Crystal, Space group, Theory, Remark, Result
CuInTeS, I212121, ML-r²SCANh, without LO-TO splitting, highest zone-center phonon frequency 283 cm-1
NbAg3Te2S2, "Cmm2, No. 35", ML-r²SCAN+rVV10, -, shear modulus 12 GPa
cobalt disilicide (110)–single-layer palladium diselenide interface, -, ML-r²SCAN+rVV10, -, unrelaxed work of separation 2.5 J/m²
amorphous Si0.6Hf0.22Ti0.12Nb0.06O2.03, -, ML-r²SCAN with HSE06's shift, a learned potential made the glass; this method failed a lab check, predicted Tauc gap 4.6 eV